crystal; space group; theory; SOC-induced spin-splitting parameter α (conduction band) [eV Å]
Cs4HfIn4Si2SbP8; I222; ML-r²SCAN+SOC; 0.098
Si14H12BBrN2O2; C2/m; ML-r²SCAN+SOC; 0.000
CdBe4Se5; I-4m2; ML-r²SCAN+SOC; 0.075
Rb3YAs2S8; P-3m1; ML-r²SCAN+SOC; 0.000
Ba4Mn2Sb3Rh3O18; Cm; ML-r²SCAN+SOC; 0.062
CsK2In2I4Br7; Cm; ML-r²SCAN+SOC; 0.126
BaSr2Te3; P-3m1; ML-r²SCAN+SOC; 0.000
Cs3Mo2O6F3; Pnma; ML-r²SCAN+SOC; 0.000
Li2HfTe2S; Immm; ML-r²SCAN+SOC; 0.000
ZnLuGaSeS3; P1; ML-r²SCAN+SOC; 0.112
S7H7MgNO6; C2/c; ML-r²SCAN+SOC; 0.000
Be2Zn4Ag6Ge3Se3O12; Fmm2; ML-r²SCAN+SOC; 0.101
KSeH; R3m; ML-r²SCAN+SOC; 0.097
Ca2BiAlO6; P2_1/c; ML-r²SCAN+SOC; 0.000
K2Rb2PbCl6; C2/m; ML-r²SCAN+SOC; 0.000
CsLiNH; Imm2; ML-r²SCAN+SOC; 0.088
Tl2HfBr4I2; C2/m; ML-r²SCAN+SOC; 0.000
Li2PrYO4; P2/m; ML-r²SCAN+SOC; 0.000
C8B8N18O8; P-1; ML-r²SCAN+SOC; 0.000
C14H6Se4; C2/c; ML-r²SCAN+SOC; 0.000
Sr2YBiSe5; Cm; ML-r²SCAN+SOC; 0.768
YGaO3; P4/mbm; ML-r²SCAN+SOC; 0.000
Zr(SeO4)2; P-3m1; ML-r²SCAN+SOC; 0.000
La2CaPtO6; C2/m; ML-r²SCAN+SOC; 0.000
CsHfBi4; Pnma; ML-r²SCAN+SOC; 0.000
ordered KMg0.75Zn0.25As; P-42m; ML-r²SCAN+SOC; 0.076
RbLi2P; Pmmn; ML-r²SCAN+SOC; 0.000
Sr2BiTaO6; P-1; ML-r²SCAN+SOC; 0.000
Rb2Ca2UTe6; Pmm2; ML-r²SCAN+SOC; 0.230
C18H18Cl2N2O2; P-1; ML-r²SCAN+SOC; 0.000
GaH3; C2/c; ML-r²SCAN+SOC; 0.000
Ca2MnSb2; P1; ML-r²SCAN+SOC; 0.131